formula & symmetry & theory & remark & result \\
\hline
Sr$_2$MgPt$_2$Al & Ibam, no. 72 & ML-r²SCAN & - & plasma frequency 3.74 eV \\
Tb$_6$Sc$_6$AlAs$_2$Se$_8$ & Pmm2, no. 25 & ML-r²SCAN & - & shear modulus 51 GPa \\
EuNi$_9$In$_2$ & P4/mbm, no. 127 & ML-r²SCAN & - & bulk modulus 146 GPa \\
amorphous Sb44Ge14Se42 & - & ML-r²SCAN & a learned potential made the glass & static dielectric constant 28.0 \\